Estimates, from a fitted model

ML-estimated Poisson's ratio:
Cu2.85Ni0.15N0.98O0.05: 0.35
PrCl0.75Br2.25: 0.30
AsBrK6O5 (F-43m, No. 216): 0.30
BaLi2Co2Ge2: 0.26
Ga0.99Mn0.01N0.96: 0.26
HoNiGe2: 0.31
TeSiCl2 (Pna21): 0.30
CaScSi: 0.21
NbV2: 0.39
AlTe2: 0.25
Cd2F7K3: 0.32
Ti4.922Ge2.173Al0.8698Mg0.0362: 0.25